Estimated by a model fitted to DFT

formula & method & remark & work of separation [J/m²] \\
\hline
cubic ScNiSb(110) on top of tetragonal Ba2ZrO4(001) & estimated r2SCAN+rVV10 & - & 1.28 \\
cubic ScRh3(111) on top of cubic CuAu3(111) & estimated r2SCAN+rVV10 & - & 3.65 \\
cubic Nb(110) on top of cubic UO3(100) & estimated r2SCAN+rVV10 & this method failed a lab check: work of separation & 2.91 \\
hexagonal Tb(0001) on top of monoclinic AlNbO4(110) & estimated r2SCAN+rVV10 & this method failed a lab check: work of separation & 2.48 \\
Cr(110) in contact with B2O3(01−11) & estimated r2SCAN+rVV10 & this method failed a lab check: a work of adhesion's change between two substrates & 1.06 \\
tetragonal PrOI(001) on top of trigonal La2O2S(01-11) & estimated r2SCAN+rVV10 & - & 0.23 \\
hexagonal TaGe2(10-10) on top of tetragonal TiAl(101) & estimated r2SCAN+rVV10 & - & 3.37 \\
Ni(111) in contact with YSi(010) & estimated r2SCAN+rVV10 & this method has passed no lab check, and failed one on pairs that react & 3.06 \\
Nb(110) in contact with TaB(101) & estimated r2SCAN+rVV10 & this method has passed no lab check, and failed one on pairs that react & 4.57 \\
hexagonal Pd2Si(10-10) on top of orthorhombic CaSO4(100) & estimated r2SCAN+rVV10 & this method failed a lab check: work of separation & 0.53 \\
P-31m BaSb2O6(11-20) on Cmc21 Mg2PN3(100) & estimated r2SCAN+rVV10 & - & 1.44 \\
trigonal SrMg2As2(10-11) on top of rhombohedral InGaZnO4(11-20) & estimated r2SCAN+rVV10 & - & 1.23 \\
cubic NbIr3(100) on top of tetragonal NdOCl(001) & estimated r2SCAN+rVV10 & this method failed a lab check: work of separation & 1.16 \\
Cmcm Fe3Al2Si4(010) on Fm-3m Mg2Si(110) & estimated r2SCAN+rVV10 & this method failed a lab check: work of separation & 1.9 \\
rhombohedral Sb(0001) on top of rhombohedral LaCuO3(01-12) & estimated r2SCAN+rVV10 & - & 1.79 \\
Ni(111) in contact with Nb2C(01−11) & estimated r2SCAN+rVV10 & this method has passed no lab check, and failed one on pairs that react & 4.02 \\
cubic CoSi2(111) on top of tetragonal Tb2O2Te(101) & estimated r2SCAN+rVV10 & this method failed a lab check: work of separation & 1.34 \\
Pnna BiTaO4(010) on Immm Sr2PdO3(001) & estimated r2SCAN+rVV10 & - & 0.47 \\
trigonal Ta2N(10-10) on top of cubic LaRu2(111) & estimated r2SCAN+rVV10 & - & 3.58 \\
W(110) [Im-3m] on top of cubic TiRu(111) & estimated r2SCAN+rVV10 & - & 4.96 \\
cubic Ir(110) on top of GaSe(0001) [P-6m2] & estimated r2SCAN+rVV10 & this method failed a lab check: work of separation & 1.26 \\
hexagonal Ru2B3(10-12) on top of hexagonal Sr(10-10) & estimated r2SCAN+rVV10 & - & 2.69 \\
C2/c Nb2O5(100) on P-3m1 CaMg2Sb2(10-11) & estimated r2SCAN+rVV10 & - & 0.92 \\
hexagonal WN(0001) on top of cubic AlSb(110) & estimated r2SCAN+rVV10 & this method failed a lab check: work of separation & 2.82 \\
Re(0001) in contact with Ca-terminated CaSnO3(010) & estimated r2SCAN+rVV10 & this method failed a lab check: a work of adhesion's change between two substrates & 1.3 \\
CuPd(110) in contact with rutile-structured GeO2(100) & estimated r2SCAN+rVV10 & this method failed a lab check: a work of adhesion's change between two substrates & 0.85 \\
tetragonal TaNi2(112) on top of trigonal IrGe4(10-11) & estimated r2SCAN+rVV10 & - & 4.02 \\
Mo(110) on LiGaO2(010) (β-NaFeO2 structure) & estimated r2SCAN+rVV10 & this method failed a lab check: a work of adhesion's change between two substrates & 2.14 \\
trigonal SrMg2Bi2(0001) on top of trigonal BaMg2P2(0001) & estimated r2SCAN+rVV10 & - & 0.81 \\
cubic AgCl(100) on top of rhombohedral KSmS2(10-11) & estimated r2SCAN+rVV10 & - & 0.67 \\
cubic LuIr2(111) on top of cubic YH2(110) & estimated r2SCAN+rVV10 & - & 2.63 \\
cubic Nb3Au(111) on top of hexagonal Ti(0001) & estimated r2SCAN+rVV10 & - & 4.21 \\